Estimates for ideal, clean interfaces

Compound  Method  Remark  Result
cubic TbAs (100) on a cubic InTe (110) substrate  surrogate r2SCAN+rVV10  -  ideal work of separation (W_sep) 0.62 J m-2
rhombohedral RbNdO₂ (101̄4) on a cubic AlSb (110) substrate  surrogate r2SCAN+rVV10  -  ideal work of separation (W_sep) 0.65 J m-2
P63/mmc Nb2AlC(0001) on R-3 CrCl3(0001)  surrogate r2SCAN+rVV10  this method failed a lab check: work of separation  ideal work of separation (W_sep) 0.97 J m-2
P-3m1 Ta2C(01-11) on P-4m2 Ga2AsP(001) [zincblende (100)]  surrogate r2SCAN+rVV10  this method failed a lab check: work of separation  ideal work of separation (W_sep) 2.23 J m-2
monoclinic MoO₂ (010) on a cubic YAg (110) substrate  surrogate r2SCAN+rVV10  -  ideal work of separation (W_sep) 2.58 J m-2
cubic Pb (100) on a rhombohedral GeTe (112̄0) substrate  surrogate r2SCAN+rVV10  this method failed a lab check: work of separation  ideal work of separation (W_sep) 0.59 J m-2
Fm-3m Ag(111) on Fm-3m Xe(110)  surrogate r2SCAN+rVV10  this method failed a lab check: work of separation  ideal work of separation (W_sep) 0.21 J m-2
cubic Li₂O (111) on a cubic BP (111)A substrate  surrogate r2SCAN+rVV10  -  ideal work of separation (W_sep) 1.72 J m-2
cubic FeCo (110) on an orthorhombic BaH₂ (100) substrate  surrogate r2SCAN+rVV10  this method failed a lab check: work of separation  ideal work of separation (W_sep) 1.65 J m-2
cubic NbN (100) on a trigonal Ag₂BaS₂ (0001) substrate  surrogate r2SCAN+rVV10  this method failed a lab check: work of separation  ideal work of separation (W_sep) 0.98 J m-2
cubic Au (100) on a cubic PrMg₂ (100) substrate  surrogate r2SCAN+rVV10  -  ideal work of separation (W_sep) 2.97 J m-2
tetragonal MnIr (101) on a hexagonal MoTe₂ (0001) substrate  surrogate r2SCAN+rVV10  this method failed a lab check: work of separation  ideal work of separation (W_sep) 1.19 J m-2
trigonal Ti₃O (0001) on a hexagonal Cr₂AlC (0001) substrate  surrogate r2SCAN+rVV10  -  ideal work of separation (W_sep) 5.82 J m-2
P4/mmm FePt(100) on P63/mmc Ti2AlN(0001)  surrogate r2SCAN+rVV10  -  ideal work of separation (W_sep) 4.96 J m-2
cubic SrMg (110) on an orthorhombic TiSi (001) substrate  surrogate r2SCAN+rVV10  -  ideal work of separation (W_sep) 1.78 J m-2
Os(0001) on PdSi(011) (MnP structure)  surrogate r2SCAN+rVV10  this method has passed no lab check, and failed one on pairs that react  separation work 3.75 J m-2
orthorhombic BaI₂ (001) on a monoclinic ZnSiO₃ (100) substrate  surrogate r2SCAN+rVV10  -  ideal work of separation (W_sep) 1.07 J m-2
cubic Co₂MnGa (110) on a tetragonal La₂BiO₂ (101) substrate  surrogate r2SCAN+rVV10  -  ideal work of separation (W_sep) 1.78 J m-2
tetragonal Bi₂O₂Se (103) on a cubic Na₂O (110) substrate  surrogate r2SCAN+rVV10  -  ideal work of separation (W_sep) 0.99 J m-2
hexagonal NbSe₂ (0001) on a tetragonal ZrGeO₄ (112) substrate  surrogate r2SCAN+rVV10  this method failed a lab check: work of separation  ideal work of separation (W_sep) 0.45 J m-2
Fm-3m Al(110) on Fm-3m TiC(100)  surrogate r2SCAN+rVV10  -  ideal work of separation (W_sep) 2.19 J m-2
rhombohedral GaF₃ (011̄2) on a tetragonal LiOH (001) substrate  surrogate r2SCAN+rVV10  -  ideal work of separation (W_sep) 0.3 J m-2
cubic ZrRh₃ (111) on a hexagonal CdBr₂ (0001) [4H polytype] substrate  surrogate r2SCAN+rVV10  this method failed a lab check: work of separation  ideal work of separation (W_sep) 0.59 J m-2
Re(0001) on YAlO3(100) (orthorhombic perovskite structure)  surrogate r2SCAN+rVV10  this method failed a lab check: a work of adhesion's change between two substrates  separation work 1.6 J m-2
cubic HfB₁₂ (110) on a cubic GaSb (110) substrate  surrogate r2SCAN+rVV10  this method failed a lab check: work of separation  ideal work of separation (W_sep) 1.91 J m-2
trigonal PtTe₂ (0001) on a rhombohedral NiS (022̄1) substrate  surrogate r2SCAN+rVV10  -  ideal work of separation (W_sep) 0.7 J m-2
Pd(001) on Al-ended Ti2AlC(0001) (211 MAX structure)  surrogate r2SCAN+rVV10  this method has passed no lab check, and failed one on pairs that react  separation work 5.14 J m-2
cubic YAg (110) on a trigonal Ti₃O (101̄0) substrate  surrogate r2SCAN+rVV10  -  ideal work of separation (W_sep) 2.59 J m-2
cubic NdS (100) on a cubic ScF₃ (100) substrate  surrogate r2SCAN+rVV10  this method failed a lab check: work of separation  ideal work of separation (W_sep) 0.97 J m-2
tetragonal In (110) on a tetragonal Zr₂Si (001) substrate  surrogate r2SCAN+rVV10  -  ideal work of separation (W_sep) 2.63 J m-2
hexagonal Ru (0001) on a rhombohedral BaSiF₆ (112̄0) substrate  surrogate r2SCAN+rVV10  this method failed a lab check: work of separation  ideal work of separation (W_sep) 0.41 J m-2
monoclinic TaAs₂ (101̄) on a cubic Ir (110) substrate  surrogate r2SCAN+rVV10  -  ideal work of separation (W_sep) 3.42 J m-2